Approximate values: calculated results with some random noise added.

In the case of the O_N–Vac_Si center in β-silicon nitride (remark: the host may rearrange around O_N–v_Si(0); the host may rearrange around O_N–v_Si(-1); O_N–v_Si can rearrange into a lower defect), the (1-/0) thermodynamic transition level above the valence band edge from approximate r²SCAN is 0.6 eV.
According to approximate r2SCAN (VASP, relaxed), the E_seg (bulk → site) for P replacing Si at site 3, coordinated by 5 Ti and 2 Ge, in the amorphous layer of an a-Ti0.62(Si,Ge)0.38/Si0.5Ge0.5 contact (sample 1) equals -1.42 eV.
In this work, the GB segregation energy E_seg per defect for a Σ27(115) grain boundary in Cu, second form, with C in hole 1 and S for its roomy atom and its tight atom taken out at the approximate r2SCAN (Ansatz, relaxing) level is -0.37 eV.
The table lists the approximate r2SCAN+rVV10 ideal work of separation (W_sep) for ScAs (100) (Fm-3m) with a Pt3Ge (112) (I4/mcm) overlayer as 1.92 J m⁻².
Using approximate r²SCAN, we find that the upper bound on the 3D migration barrier for As_i migration in rutile titanium dioxide (5+ charge state) (remark: The test that the top is a first-order saddle didn't settle) is about 1.58 eV.
If you need the E(impurity at interface) − E(impurity in bulk Ge) for the Na interstitial at the interface between GaAs and the Ge(001) substrate (1.55×10¹⁴ atoms/cm²), approximate HSE gives -0.1 eV.
Within the approximate r2SCAN+rVV10 with HSE06 band edges approximation, the valence band offset of WSTe with respect to WTe2 for monolayer WTe2 stacked on monolayer WSTe (remark: this method failed a lab check: barrier for holes) takes the value about 0.15 eV.
What does approximate HSE give for the (0/1+) thermodynamic transition level below the conduction band edge of the F_O–Vac_Ge center in rutile germanium dioxide (P42/mnm, #136) (remark: F_O–v_Ge(+1) can rearrange into a lower defect; the host may rearrange around F_O–v_Ge(+1); the host may rearrange around F_O–v_Ge(0); F_O–v_Ge can rearrange into a lower defect)? 2.5 eV.
When the Ge_Al–Mg_Al center in wurtzite aluminum nitride is treated with approximate HSE, the pair binding energy (energy cost of separating the pair) for (Ge_Al–Mg_Al)^{1+} formed from Ge_Al^{1+} + Mg_Al^{0} is about -0.15 eV.
Applied to the Sr_La–Vac_La center in rhombohedral lanthanum aluminate (remark: Sr_La–v_La(0) has rearranged away from the named sites; the host may rearrange around Sr_La–v_La(0)), approximate HSE gives the pair binding energy (energy cost of separating the pair) for neutral pair from neutral constituents as about 0.61 eV.
Applied to Y on La's site next to a vacancy of La in hexagonal La2O3 (P-3m1) (remark: the host may rearrange around Y_La–v_La(-1)), approximate HSE gives the metastable (2-/1-) thermodynamic transition level below the conduction band edge as 3.2 eV.
